Task: estimate the ML-r²SCAN result for tetragonal As3 Ge6 Sb1 Y5 in I4/mcm, No. 140.
Answer: shear modulus 45.9 GPa

Q: What does ML-r²SCAN give for cubic Be3 Hg1 S4 in P-43m, No. 215?
A: The shear modulus is 45.3 GPa.

Task: estimate the ML-r²SCAN+rVV10 result for rhombohedral Ba5 Bi5 Sn2 in R-3, No. 148.
Answer: shear modulus 12.8 GPa

Q: What does ML-r²SCAN give for monoclinic Ca2 Pt1 Sr1 Ta8 in Cm, No. 8?
A: The shear modulus is 35.1 GPa.

Q: What does ML-r²SCAN give for GdCu8Ge2 in P-1?
A: The shear modulus is 43.7 GPa.

Task: estimate the ML-r²SCAN+rVV10 result for tetragonal Ga3B20H34C20N3 in P-4, No. 81.
Answer: shear modulus 20.3 GPa

Q: What does ML-PBEsol give for orthorhombic Ni1 P8 Si2 Sn3 Zn2 in Cmm2, No. 35?
A: The shear modulus is 42.2 GPa.

Q: What does ML-r²SCAN give for tetragonal Ag1 Ga2 Li1 Se4 in I-4, No. 82?
A: The shear modulus is 18.3 GPa.

Task: estimate the ML-r²SCAN result for tetragonal Ag2 Ba4 Zn1 in I4/mmm, No. 139.
Answer: shear modulus 9.7 GPa

Q: What does ML-PBEsol give for orthorhombic La4 P1 Zn5 in Cmcm, No. 63?
A: The shear modulus is 24.3 GPa.

Task: estimate the ML-r²SCAN result for tetragonal Al2 Rh4 Sc1 Ti1 in P4/mmm, No. 123.
Answer: shear modulus 80 GPa

Q: What does ML-r²SCAN give for Sc2Mn3Ru in C2/m?
A: The shear modulus is 57 GPa.

Task: estimate the ML-r²SCAN+rVV10 result for monoclinic Cd4 Hg1 Se4 Te2 Zn1 in C2, No. 5.
Answer: shear modulus 15.6 GPa

Task: estimate the ML-r²SCAN result for MnCo5Ga2 in R-3m.
Answer: shear modulus 97 GPa

Q: What does ML-r²SCAN give for Gd2YSc6Al27 in Pm?
A: The shear modulus is 62 GPa.

Task: estimate the ML-r²SCAN result for BaSrNbNi24BiO27 in P222.
Answer: shear modulus 74 GPa